Crystal, Theory, Remark, ε_s
amorphous Ge46Sb19Te35, ML-r2SCAN, a learned potential made the glass, 34.1
amorphous Mg0.46Zn0.2Sn0.2In0.14O1.27, ML-r2SCAN, a learned potential made the glass, 12.9
amorphous Nb0.51B0.49O2.01, ML-r2SCAN, a learned potential made the glass, 12.3
amorphous As28Ge29Zr43, ML-r2SCAN, a learned potential made the glass, 19.8
"amorphous AlHfLaOxNy (Al:Hf:La = 77:13:10, O:N = 71:29)", ML-r2SCAN, a learned potential made the glass, 12.7
"amorphous LaZrOxNy (La:Zr = 80:20, O:N = 78:22)", ML-r2SCAN, a learned potential made the glass, 27.4
amorphous Ti0.66Te0.23Y0.06Zr0.05O1.97, ML-r2SCAN, a learned potential made the glass, 26.4
amorphous Nb0.47Mg0.39W0.14O1.985, ML-r2SCAN, a learned potential made the glass, 15.8
amorphous Ta51Ti41Co8 oxide, ML-r2SCAN, a learned potential made the glass, 22.3
"amorphous SiNaOxNy (Si:Na = 69:31, O:N = 70:30)", ML-r2SCAN, a learned potential made the glass, 6.49
"amorphous LaHfOxNy (La:Hf = 78:22, O:N = 70:30)", ML-r2SCAN, a learned potential made the glass, 26.4
amorphous Si0.54B0.32Zr0.14O1.84, ML-r2SCAN, a learned potential made the glass, 4.96
amorphous Sr0.52Si0.33B0.15O1.405, ML-r2SCAN, a learned potential made the glass, 9.4
amorphous Sc41Cu32Ba27 oxide, ML-r2SCAN, a learned potential made the glass, 15.8
"amorphous Si–B–N–H (31 at.% Si, 23 at.% B, 19 at.% N and 27 at.% H, 2.102 g/cm3)", ML-r2SCAN, a learned potential made the glass, 10.0
amorphous Al63Na31Hf6 oxide, ML-r2SCAN, a learned potential made the glass, 8.3
"amorphous ZnCaAlOxNy (Zn:Ca:Al = 77:12:11, O:N = 54:46)", ML-r2SCAN, a learned potential made the glass, 13.4
amorphous Zr0.38La0.33Ti0.29O1.835, ML-r2SCAN, a learned potential made the glass, 24.5
amorphous Ta93Hf7 oxide, ML-r2SCAN, a learned potential made the glass, 19.1
amorphous La65Hf23Mg12 oxynitride with 32% N, ML-r2SCAN, a learned potential made the glass, 25.3
amorphous In0.84Ti0.16O1.58, ML-r2SCAN, a learned potential made the glass, 18.1
amorphous H11N55Ti34 (2.849 g/cm3), ML-r2SCAN, a learned potential made the glass, 22.2
amorphous Zn56Sb44 oxide, ML-r2SCAN, a learned potential made the glass, 14.8
amorphous Hf50La42Pt8 oxynitride with 36% N, ML-r2SCAN, a learned potential made the glass, 24.2
amorphous Te0.74P0.18Ga0.08O2.05, ML-r2SCAN, a learned potential made the glass, 18.3
amorphous As16Ge56Se28, ML-r2SCAN, a learned potential made the glass, 21.0
amorphous Hf0.53Zr0.28Al0.19O1.905, ML-r2SCAN, a learned potential made the glass, 18.7
amorphous Hf0.72Sr0.19Zr0.09O1.81, ML-r2SCAN, a learned potential made the glass, 17.7
amorphous In0.7Sn0.16Hf0.14O1.65, ML-r2SCAN, a learned potential made the glass, 16.7
"amorphous TaSrLuOxNy (Ta:Sr:Lu = 83:13:4, O:N = 80:20)", ML-r2SCAN, a learned potential made the glass, 20.3
amorphous Zr87Ti7Al6 oxide, ML-r2SCAN, a learned potential made the glass, 23.3
amorphous Al88Mg9Pb3 oxide, ML-r2SCAN, a learned potential made the glass, 8.9